Estimates for ideal, clean interfaces

At the ML-estimated r2SCAN+rVV10 level, an Im-3m Cr(110)/P2/c InNbO4(010) stack (remark: this method failed a lab check: work of separation) shows an ideal work of separation of 2.57 J m⁻².
At the ML-estimated r2SCAN+rVV10 level, a Pm-3m Sc3InN(100)/P4/nmm LaOBr(001) stack (remark: this method failed a lab check: work of separation) shows an ideal work of separation of 0.48 J m⁻².
According to ML-estimated r2SCAN+rVV10, P4132 Nb3Al2C(100) on P4/mmm CoPt(001) has an ideal work of separation of 4.37 J m⁻².
At the ML-estimated r2SCAN+rVV10 level, a R-3c LaCuO3(11-20)/Pnma LaRhO3(100) stack (remark: this method failed a lab check: work of separation) shows an ideal work of separation of 3.23 J m⁻².
According to ML-estimated r2SCAN+rVV10, NiAl(110) deposited on LaGaO3(100) (remark: this method failed a lab check: a work of adhesion's change between two substrates) has an ideal work of separation of 1.54 J m⁻².
At the ML-estimated r2SCAN+rVV10 level, a C2/c YNbO4(010)/Fm-3m K2Pt(110) stack shows an ideal work of separation of 0.73 J m⁻².
According to ML-estimated r2SCAN+rVV10, a P6_3/mmc Re(10-11)/P-42_1m BaS3(101) stack (remark: this method failed a lab check: work of separation) has an ideal work of separation of 2.69 J m⁻².
At the ML-estimated r2SCAN+rVV10 level, a Fd-3m SrPd2(111)/I4/mmm TiGa3(101) stack shows an ideal work of separation of 2.25 J m⁻².
At the ML-estimated r2SCAN+rVV10 level, a Fm-3m Ni(110)/R-3 CaPtF6(11-20) stack (remark: this method failed a lab check: work of separation) shows an ideal work of separation of 1.71 J m⁻².
According to ML-estimated r2SCAN+rVV10, a P-6m2 MoC(11-20)/P-6m2 MoP(10-10) stack has an ideal work of separation of 3.11 J m⁻².
According to ML-estimated r2SCAN+rVV10, a P4_12_12 Ti5Si4(101)/P2_13 RhSi(100) stack has an ideal work of separation of 3.18 J m⁻².
According to ML-estimated r2SCAN+rVV10, Ba(110) on KCl(110) (rock salt structure) (remark: this method failed a lab check: a work of adhesion's change between two substrates) has an ideal work of separation of 0.41 J m⁻².
According to ML-estimated r2SCAN+rVV10, a P-6m2 TaN(10-10)/P6_3/mmc Lu(10-10) stack has an ideal work of separation of 3.38 J m⁻².
According to ML-estimated r2SCAN+rVV10, Al3Sc(111) deposited on AlF3(10−10) (remark: this method failed a lab check: a work of adhesion's change between two substrates) has an ideal work of separation of 0.83 J m⁻².
At the ML-estimated r2SCAN+rVV10 level, a P2/c MgWO4(110)/Pnma P2O5(100) stack shows an ideal work of separation of 0.69 J m⁻².
According to ML-estimated r2SCAN+rVV10, a Fm-3m Au(110)/C2/m AlWO4(20-1) stack (remark: this method failed a lab check: work of separation) has an ideal work of separation of 0.78 J m⁻².
At the ML-estimated r2SCAN+rVV10 level, an I4/mmm NbPd3(101)/C2/m TaSb2(001) stack shows an ideal work of separation of 3.99 J m⁻².
According to ML-estimated r2SCAN+rVV10, a Fm-3m MnSe(100)/I4_1/a CaZnF4(001) stack has an ideal work of separation of 1.09 J m⁻².
According to ML-estimated r2SCAN+rVV10, a Pm-3n Mo3Si(110)/P4/nmm BaHI(001) stack (remark: this method failed a lab check: work of separation) has an ideal work of separation of 0.76 J m⁻².
According to ML-estimated r2SCAN+rVV10, a Pm-3m PrCd(111)/Pnma YScO3(110) stack (remark: this method failed a lab check: work of separation) has an ideal work of separation of 1.75 J m⁻².
According to ML-estimated r2SCAN+rVV10, a P4/nmm SnO(001)/Pnma GdScO3(100) stack has an ideal work of separation of 0.45 J m⁻².
According to ML-estimated r2SCAN+rVV10, Ag(111) deposited on YTaO4(010) (remark: this method failed a lab check: a work of adhesion's change between two substrates) has an ideal work of separation of 0.58 J m⁻².
At the ML-estimated r2SCAN+rVV10 level, a Fm-3m NiSi2(111)/P6_3/mmc MoS2(0001) stack (remark: this method failed a lab check: work of separation) shows an ideal work of separation of 0.36 J m⁻².
At the ML-estimated r2SCAN+rVV10 level, a P6/mmm ScB2(10-11)/Pm-3m MgPd(111) stack shows an ideal work of separation of 2.71 J m⁻².
At the ML-estimated r2SCAN+rVV10 level, a Pm-3m HoTl(111)/P4/nmm CuMnAs(001) stack shows an ideal work of separation of 2.65 J m⁻².
According to ML-estimated r2SCAN+rVV10, a C2/m NbAs2(10-1)/Im-3m K(110) stack has an ideal work of separation of 1.26 J m⁻².
At the ML-estimated r2SCAN+rVV10 level, I4mm BaSrTi2O6(110) [perovskite (100)] on P-43m Cu3TaSe4(100) shows an ideal work of separation of 0.97 J m⁻².
According to ML-estimated r2SCAN+rVV10, Im-3m Nb(110) on P-3m1 Ta2C(0001) has an ideal work of separation of 5.45 J m⁻².
According to ML-estimated r2SCAN+rVV10, a Pm-3m ScRh3(100)/I4_1/a SrMoO4(001) stack (remark: this method failed a lab check: work of separation) has an ideal work of separation of 1.54 J m⁻².
According to ML-estimated r2SCAN+rVV10, a P-31c Ti6O(0001)/P6_3/mmc BN(0001) stack (remark: this method failed a lab check: work of separation) has an ideal work of separation of 0.54 J m⁻².
According to ML-estimated r2SCAN+rVV10, an I4_1md TaAs(101)/Fm-3m Yb(111) stack has an ideal work of separation of 2.78 J m⁻².
According to ML-estimated r2SCAN+rVV10, a R-3m Ca2AsI(10-11)/P2/c LuTaO4(010) stack has an ideal work of separation of 0.49 J m⁻².